Compound; Space group; Method; Remark; Result
I41/amd YSi2(001) on top of R-3m NaYS2(0001); -; ML-r2SCAN+rVV10 with HSE06 band edges; this method failed a lab check; n-type SBH 2.4 eV
Rb3Pb4Mg8Ga8(NS)F48·H2S; P1; ML-HSE06 hybrid DFT; -; predicted energy band gap 3.8 eV
amorphous Hf45Ag23Se32; -; ML-r2SCAN+rVV10; a learned potential made the glass; mass per unit volume 10.8 g/cc
Sn5Cd2Te8; R-3m, No. 166; ML-r2SCAN meta-GGA; -; bulk modulus B 34 GPa